{"compound": "HfRh/SiGe (110) stack", "method": "ML-r2SCAN with HSE06 band edges", "remark": "this method failed a lab check", "n-type Schottky barrier height [eV]": 0.65}
{"compound": "PdSn₄/AlGaN₂ (0001) stack", "method": "ML-r2SCAN with HSE06 band edges", "remark": "this method failed a lab check", "n-type Schottky barrier height [eV]": 1.69}